ML estimates for known or invented materials

amorphous Zr80Ga20 oxide
functional: ML-r2SCAN with HSE06's shift
remark: a learned potential made the glass; this method failed a lab check
estimated Tauc gap: 5.11 eV

a-AlZrWTiOx (Al:Zr:W:Ti = 63:21:10:6)
functional: ML-r2SCAN with HSE06's shift
remark: a learned potential made the glass; this method failed a lab check
estimated Tauc gap: 4.30 eV

a-AlZrTiOx (Al:Zr:Ti = 65:24:11)
functional: ML-r2SCAN with HSE06's shift
remark: a learned potential made the glass; this method failed a lab check
estimated Tauc gap: 4.44 eV

amorphous tantalum silicon aluminum oxide (Si/(Ta+Si+Al) = 0.12, Al/(Ta+Si+Al) = 0.05)
functional: ML-r2SCAN with HSE06's shift
remark: a learned potential made the glass; this method failed a lab check
estimated Tauc gap: 4.77 eV